Surrogate-model predictions

bixbyite In2O3, vacancy-assisted C on In sites (with V_In) [-2] | ML-r2SCAN | migration barrier: 2.68 eV
3C-SiC, substitutional Mn on the C sublattice diffusing with a C vacancy, q = -1 | ML-HSE06 | long-range migration barrier: 4.84 eV
ZnS (F-43m), +1 state of Al atom at an interstitial site, zinc-blende | estimated r2SCAN | rate-limiting migration barrier: 1.05 eV
BeO, +4 state of the Ge interstitial, wurtzite | surrogate r2SCAN | rate-limiting migration barrier: 2.77 eV
InGaZnO4, Fe_int in charge state 0, ordered crystalline | ML-HSE06 | energy barrier for diffusion (excluding formation): 0.55 eV
SnO (P4/nmm), N in interstitial configuration [+1], tetragonal | estimated r2SCAN | migration barrier: 1.14 eV
C (Fd-3m), Ti(C) diffusing via V(C) [-2], diamond-cubic | surrogate r2SCAN | migration barrier: 8.32 eV
LiTaO3 (R3c), vacancy-mediated I_O (V_O partner) in the +3 charge state, rhombohedral | ML-predicted r2SCAN | migration energy: 2.57 eV